Estimates from a network trained on simulations for materials that may not exist (not first-principles results).

compound & symmetry & case & functional & remark & result \\
\hline
strontium calcium ruthenium oxide (Sr2CaRuO6) & #225 & - & ML-r²SCAN & - & plasma frequency 1.42 eV \\
ScSiSbO6 & Cmc21 & - & ML-r²SCAN & - & hole mass 2.09 m_e \\
calcium palladium oxide (Ca3Pd2O6) & #15 & calcium vacancy hopping, ion charge: 3, path: the easiest & ML-r2SCAN+rVV10 on a learned potential's paths & - & migration barrier 1.02 eV \\
NaTaO3 (001) (orthorhombic perovskite structure)/CuAu (101) interface & - & - & ML-r2SCAN+rVV10 & this method failed a lab check & work of separation 0.73 J/m² \\
Fe59Ga27P14 amorphous alloy & - & - & ML-r²SCAN & a learned potential made the glass & formation energy -0.05 eV/atom \\
Zn2CuSi2Ge3O13 & #62 & - & ML-HSE & - & electronic permittivity 2.87 \\
Ti-terminated Ti5Si3 (0001) (Mn5Si3 structure)/Ni (001) interface & - & - & ML-r2SCAN+rVV10 & this method failed a lab check & work of separation 4.45 J/m² \\
In2GaPS3 & #12 & - & ML-r2SCAN+rVV10 & - & bulk modulus 40.3 GPa \\